Task: estimate the ML-hybrid DFT (HSE06) result for Cs₂Ca₂(CO₃)₃ (space group R3).
Answer: electronic permittivity 2.49